# ML estimates for real and hypothetical materials

ML-DD-RSH-CAM run on ZnWO3F2 (space group Cmcm), F vacancy (remark: further charges may be stable) finished: acceptor level (-1/0) above Ev = 6.42 eV
ML-HSE06 run on BaCu2GeSe4 (space group P3_121, trigonal), potassium incorporated on the barium sublattice (K_Ba) (remark: further charges may be stable) finished: acceptor level (-1/0) above Ev = 0.04 eV
ML-HSE06 run on ordered In0.5Al0.5As (space group R3m, rhombohedral), hafnium incorporated on the aluminum sublattice (Hf_Al) (remark: further charges may be stable) finished: acceptor level (-1/0) above Ev = 1.56 eV
ML-r2SCAN with HSE06 band edges run on PrBiO3 (space group R-3c), N on O's site (remark: further charges may be stable; 4f levels left out) finished: acceptor level (-1/0) above Ev = 1.02 eV